Neural-network predictions for possibly hypothetical materials:

Compound, Space group, Case, Theory, Result
ordered Hf₀.₅Ti₀.₅S₂, "C2/m, no. 12", T = 300 K, ML-r²SCAN+rVV10, median τ of heat-carrying phonons 14 ps
Sr3LaRhO6, R-3c, -, ML-DFT (r2SCAN), highest phonon frequency ω_max 565 cm⁻¹